Values estimated by a neural network for possibly hypothetical materials.

We ran ML-r²SCAN with HSE06 band edges on interstitial H in MgZn3S4 [I-42m] (in the growth that favours it most) (remark: further charges may be stable) and found that its formation energy with Fermi level in mid gap is 2.0 eV.